# Predictions of a model fitted to DFT (not calculations)

A neutral Au-site vacancy in Sr3Au11 (Immm) (gold chemical potential at its upper limit) was studied in ML-r2SCAN meta-GGA, where its defect formation energy equals 0.5 eV.